compound & symmetry & case & functional & remark & result \\
\hline
NaLiHfCl$_6$ & No. 163 & - & ML-r²SCAN+rVV10 & - & effective mass of electrons 6.0 m_e \\
Pt(111)/Ta$_3$N$_5$(110) stack & - & - & ML-r²SCAN+rVV10 with HSE06 band edges & - & n-type barrier height 0.85 eV \\
GdSi2 on InGaP2(110) & - & - & ML-r²SCAN with HSE06 band edges & this method failed a lab check; 4f levels left out & n-type barrier height 0.85 eV \\
KBr(110) [Fm$\bar{3}$m] on MgRh$_2$O$_4$(100) [Fd$\bar{3}$m] & - & - & ML-r²SCAN+rVV10 with HSE06 band edges & - & valence-band offset (film minus the substrate) -1.76 eV \\
KPbMnBr$_5$ & No. 15 & (111) slab, from the bulk band edges & ML-r²SCAN+U+rVV10 & - & ionisation energy 6.58 eV \\
Ni$_{20}$FeN$_{14}$ & No. 225 & N_Ni + Ni_N antisite pair, charge: 0 & ML-DFT (r2SCAN) & - & energy required to interchange two atoms on nearby lattice sites 4.16 eV \\
amorphous As$_{19}$Sb$_{24}$Se$_{57}$ (at.%) & - & - & ML-r²SCAN+rVV10 & a learned potential made the glass & formation energy relative to the pure elements -0.10 eV atom⁻¹ \\
C$_{16}$H$_{20}$FeO$_{10}$ & No. 2 & - & ML-hybrid DFT (HSE06) & - & estimated VBM–CBM gap 2.79 eV \\
In0.3125Al0.6875P/Hg0.125Mg0.875S on GaAs(001) & - & - & ML-HSE06 + spin-orbit coupling & this method failed a lab check & valence-band offset (first layer minus the second layer) 1.38 eV \\
PdTl & No. 191 & (10$\bar{1}$0) slab & ML-r²SCAN+rVV10 & - & E$_{vac}$ − E$_F$ 3.98 eV \\
In$_{0.1875}$Al$_{0.125}$Ga$_{0.6875}$P/AlAsSb (Sb content 12.5%) heterojunction (substrate: MgS$_{0.9375}$Te$_{0.0625}$(110)) & - & - & ML-HSE06 + spin-orbit coupling & this method failed a lab check & conduction-band offset (second layer minus the first layer) -0.08 eV \\
SrMg$_2$P$_2$ & No. 164 & at a temperature of 300 K & ML-DFT (r2SCAN) & - & lattice thermal conductivity κ$_{pure}$ of isotopically pure material 8.3 W/m-K \\
amorphous HfO$_2$–Nb$_2$O$_5$ (70.1 mol% HfO$_2$, 29.9 mol% Nb$_2$O$_5$) & - & - & ML-r²SCAN+rVV10 & a learned potential made the glass & formation energy relative to the pure elements -3.30 eV atom⁻¹ \\
Rb$_2$Li$_2$CrS$_4$ & No. 132 & - & ML-DFT (r2SCAN) & - & formation enthalpy -1.29 eV atom⁻¹ \\
CsRb$_3$P$_{12}$O$_{32}$ & No. 147 & - & ML-r²SCAN+U and HSE06 & - & high-frequency dielectric constant ε$_∞$ 2.37 \\
Rb$_2$O(111) [Fm$\bar{3}$m] on SrZn$_2$P$_2$(0001) [P$\bar{3}$m1] & - & - & ML-r²SCAN+rVV10 with HSE06 band edges & - & valence-band offset (film minus the substrate) 0.52 eV \\